Neural-network predictions for real and hypothetical materials

compound; space group; system; functional; remark; result
MnIn4As4S(0001) surface; R3m; from the bulk band edges; ML-HSE06; -; ionization potential 5.5 eV
trigonal BeF2 (10-10)/orthorhombic Si2N2O (110) heterojunction; -; -; ML-r2SCAN+rVV10 with HSE06 band edges; -; valence offset (film less substrate) -3.8 eV
4H-SiC channel with an a-Zr0.9Be0.1Se1.9 dielectric; -; -; ML-r2SCAN with hybrid band edges; "a learned potential made the glass; this method failed a lab check"; electron barrier 0.2 eV
HoCoNiB2(1 1 2) surface; I-4m2; -; ML-r2SCAN; -; work function 3.9 eV
Y2TiZn3Se6; C2/m; -; ML-r2SCAN+rVV10; without LO-TO splitting; highest zone-center phonon 249 cm-1
Cu (111)/α-In2Se3 monolayer (tetrahedral In down) junction; -; -; ML-r2SCAN+rVV10; -; unrelaxed work of separation 0.7 J/m²
Al19In15Se66 glass (at.%); -; -; ML-r2SCAN with HSE06's shift; "a learned potential made the glass; this method failed a lab check"; estimated Tauc gap 1.8 eV
cubic GaN (110) with a hexagonal TaB2 (0001) overlayer; -; -; ML-r2SCAN+rVV10 with HSE06 band edges; this method failed a lab check; electron barrier 0.5 eV